Estimated by a model fitted to DFT

{"formula": "A-type La2O3", "case": "P replacing a La atom paired with a Co atom at an interstitial site", "xc": "estimated HSE06", "E_B (neutral) [eV]": 1.17}
{"formula": "2H-WS2", "sg": "P63/mmc", "case": "substitutional Ta on the W site in the first coordination shell of a single Sn atom replacing W", "xc": "estimated HSE06", "remark": "shallow levels aren't counted", "transition level below conduction band (-1/-2) [eV]": 0.82}
{"formula": "4H-SiC", "case": "B on C's site next to Mg on C's site", "xc": "ML-estimated HSE06", "remark": "shallow levels aren't counted", "E(+1/0) − E_VBM [eV]": 1.02}
{"formula": "sapphire (Al2O3)", "case": "Na substituting for Al next to substitutional Sn on the Al sublattice", "xc": "ML-HSE06", "binding energy (positive if they attract) (between neutral defects) [eV]": 5.54}
{"formula": "bulk 2H-WSe2", "case": "N-on-Se substitution and a single Fe atom replacing W on neighbouring sites", "xc": "ML-HSE06", "remark": "shallow levels aren't counted", "0/-1 charge-state transition energy above the VBM [eV]": 0.4}
{"formula": "wurtzite BeO", "sg": "P63mc", "case": "first-neighbour pair formed by Mo occupying one Be site and H at an interstitial site", "xc": "estimated HSE06", "binding energy (positive if they attract) (Fermi level at the conduction band's bottom) [eV]": -0.17}
{"formula": "monoclinic ZrO2", "case": "S_O–V_O pair carrying total charge -2", "xc": "ML-predicted HSE06", "activation energy for migration [eV]": 3.14}
{"formula": "AlAs", "case": "Al-site Mo with an adjacent Al vacancy carrying total charge -2, zinc-blende", "xc": "ML-predicted r2SCAN", "hopping barrier for long-range diffusion [eV]": 2.24}
{"formula": "zinc-blende CdTe", "sg": "F-43m", "case": "chlorine in place of one tellurium atom paired with a N_i interstitial", "xc": "ML-HSE06", "remark": "shallow levels aren't counted", "CBM-referenced depth of ε(+2/+1) [eV]": 1.43}
{"formula": "diamond-cubic Ge", "sg": "Fd-3m", "case": "single Cr interstitial immediately neighbouring a single N atom replacing Ge", "xc": "estimated HSE06", "energy gain upon N_Ge(0) + Cr_i(+1) → N_Ge–Cr_i(+1) [eV]": 1.67}
{"formula": "wurtzite GaN", "case": "C on N's site next to interstitial Cr", "xc": "estimated HSE06", "remark": "shallow levels aren't counted", "+1/0 thermodynamic level (from VBM) [eV]": 2.44}
{"formula": "ferroelectric orthorhombic HfO2", "case": "nearest-neighbor pair of P on the O site and substitutional P on the Hf sublattice", "xc": "ML-HSE06", "remark": "shallow levels aren't counted", "ε(+2/0) − E_V [eV]": 2.54}
{"formula": "zinc-blende ZnSe", "case": "substitutional Sn on the Zn site paired with a single Ta atom replacing Zn at nearest-neighbour distance", "xc": "surrogate HSE06", "remark": "shallow levels aren't counted", "transition level above valence band (+1/0) [eV]": 2.22}
{"formula": "wurtzite AlN", "sg": "P63mc", "case": "Li occupying one Al site and P substituting for N side by side", "xc": "ML-estimated HSE06", "equilibrium binding energy at the valence band's top [eV]": 5.85}
{"formula": "GaSb", "sg": "F-43m", "case": "B atom at an interstitial site with charge -1, zinc-blende", "xc": "ML-r2SCAN", "long-range migration barrier [eV]": 0.71}
{"formula": "β-Ga2O3", "sg": "C2/m", "case": "N_O-O_i complex", "xc": "estimated HSE06", "binding energy of the 0 complex [eV]": 0.65}